Machine-learning estimates, not calculations

Calculations on Ge atom at an interstitial site in the +1 charge state in zinc-blende GaAs with ML-HSE06 yield a migration barrier of 0.87 eV. Calculations on the 0 state of As-site C with an adjacent As vacancy in AlAs (F-43m) (zinc-blende) with surrogate r2SCAN yield a migration barrier of 2.56 eV. With estimated HSE06, we obtain for an interstitial Fe atom and one Sc atom in place of a host Hf atom on neighbouring sites in polar orthorhombic HfO2 (remark: shallow levels aren't counted) a transition level above valence band (-1/-3) of 5.54 eV. Calculations on a nearest-neighbor pair of interstitial H and P in place of one Si atom in low quartz (SiO2) with surrogate HSE06 (remark: shallow levels aren't counted) yield a ε(+2/0) referenced to the valence band edge of 3.31 eV. Calculations on P on the O sublattice as a nearest neighbour of Mn at an interstitial site in α-Al2O3 with ML-HSE06 yield a charge-conserving binding energy for P_O(+5) + Mn_i(+3) → P_O–Mn_i(+8) of -3.18 eV. Calculations on a vacant O site beside an O vacancy in monoclinic ZrO2 with surrogate HSE06 yield a binding energy (positive if they attract) (v_O(0) + v_O(+1) → v_O–v_O(+1)) of 0.2 eV. With ML-HSE06, we obtain for Cu on Hf's site next to K on Si's site in hafnon, HfSiO4 (remark: shallow levels aren't counted) a transition level above valence band (+2/+1) of 0.17 eV. With ML-estimated HSE06, we obtain for Nb on Ga's site next to P on O's site in β-Ga2O3 (C2/m) a binding energy (positive if they attract) (Nb_Ga(+2) + P_O(-1) → Nb_Ga–P_O(+1)) of 1.25 eV. Calculations on the Ge-on-Ga substitution and the C interstitial side by side in wurtzite GaN (P63mc) with surrogate HSE06 yield a binding energy when E_F lies at mid-gap of -0.19 eV. Calculations on a complex of substitutional Se on the Si sublattice and a Fe atom at an interstitial site in diamond cubic Si with estimated HSE06 yield a fixed-charge binding energy (q = +1) of 0.43 eV. Calculations on a complex of Mo substituting for In and an extra, interstitial N atom in bixbyite In2O3 with surrogate HSE06 (remark: shallow levels aren't counted) yield a transition level for +2/+1 relative to the VBM of 2.07 eV. Calculations on a Ti atom occupying a Si site beside Cl replacing a C atom in 4H-SiC with ML-predicted HSE06 yield an equilibrium binding energy at mid-gap of 1.2 eV. With ML-estimated HSE06, we obtain for the Na_Hf-Sr_Hf complex in HfZrO4 (Pc) (an ordered alloy) (remark: shallow levels aren't counted) a -3/-5 level, VBM-referenced of 2.11 eV. Calculations on a single Mg atom replacing Mo with one Ta atom in place of a host Mo atom as its nearest neighbour in 2H-MoS2 (P63/mmc) with ML-predicted HSE06 yield a neutral binding energy of 0.4 eV. Calculations on Sn on Si's site next to interstitial vanadium (V, which isn't a vacancy) in beta-Si3N4 (P63/m) with ML-predicted HSE06 hybrid DFT yield a binding energy (positive if they attract) (Fermi level at the valence band's top) of 0.18 eV. Calculations on the nearest-neighbour configuration of a single P atom replacing Ga and one Si atom in place of a host Zn atom in InGaZnO4 (P2/m) (an ordered alloy) with surrogate HSE06 yield a binding energy (positive if they attract) (between neutral defects) of 0.27 eV.